Estimates, from a fitted model

Datasheet — Tb4C7RhO17
ML-estimated bulk modulus B ........ 84 GPa
Ba2FeRuO6 has an ML-estimated bulk modulus of approximately 130 GPa.
props['AgCr(SiO3)2']['ML-estimated bulk modulus B'] = '139 GPa'
Regarding MgSi2.7Rh1.3, its ML-estimated bulk modulus is 138 GPa.
The room-temperature ML-estimated compression modulus for SbS2 is approximately 30.9 GPa.